Output of a DFT surrogate for possibly hypothetical materials (not calculations).

| Crystal | Functional | Remark | Work of separation with slabs frozen at the interface geometry [J m-2] |
|---|---|---|---|
| CoSi3 on amorphous ZrO2 | ML-r2SCAN | a learned potential made the glass | 1.8 |